Estimates from a network trained on simulations for possibly hypothetical materials.

tetragonal NiRu₄V₅ in P4/mmm; ML-r2SCAN; reflectance (550 nm) 59.9 %
tetragonal Sn₂Pt₂Sr in I4/mmm; ML-r2SCAN; reflectance (550 nm) 57.6 %